According to ML-r²SCANh, tetragonal SmAgTe2 (P-42_1m) has a static dielectric constant of 17.3.